{"formula": "RbReO4(011) surface", "sg": "Pnma", "case": "from the bulk band edges", "xc": "ML-r2SCAN", "ionization potential (IP) [eV]": 7.39}
{"formula": "CsCoBr3(10-10) surface", "sg": "P6_3/mmc", "case": "from the bulk band edges", "xc": "ML-HSE06", "ionization potential (IP) [eV]": 6.18}